* Zn8GeW2O16 (Pc), interstitial Zn, in the growth that favours it most: ML-r2SCAN with HSE06 band edges (remark: further charges may be stable) formation energy with the Fermi level at midgap 0.17 eV
* rhombohedral Bi$_2$SeS$_2$ (R3m), Fe at the Bi position, in the growth that favours it most: ML-r2SCAN+rVV10 with HSE06 band edges (remark: further charges may be stable) formation energy with the Fermi level at midgap 0.86 eV
* Y2(SeO3)3 (P63/m), O vacancy, in the growth that favours it most: ML-r2SCAN with HSE06 band edges (remark: further charges may be stable) formation energy with the Fermi level at midgap 1.58 eV
* monoclinic B$_4$C (Cm), Si at the B position: an ML model of the study of a defect (r2SCAN, against HSE06's band edges) (remark: further charges may be stable) defect formation energy E$_f$ (E$_F$ at midgap, most favorable chemical potentials) 2.20 eV
* SrZnSe2 (P3m1), Sr on Zn's site, in the growth that favours it most: ML-r2SCAN+rVV10 with HSE06 band edges (remark: further charges may be stable) formation energy with the Fermi level at midgap 0.72 eV
* Sn7GeO16 (Immm), Al on Ge's site, in the growth that favours it most: ML-r2SCAN with HSE06 band edges (remark: further charges may be stable) formation energy with the Fermi level at midgap 1.25 eV
* monoclinic ScSbSe$_3$ (P2$_1$/m), H in an interstitial position, in the growth that favours it most: ML-r2SCAN+rVV10 with HSE06 band edges (remark: further charges may be stable) formation energy with the Fermi level at midgap 1.48 eV
* BaB2Se6 (Cmce), P on Se's site, in the growth that favours it most: ML-r2SCAN with HSE06 band edges (remark: further charges may be stable) formation energy with the Fermi level at midgap 1.63 eV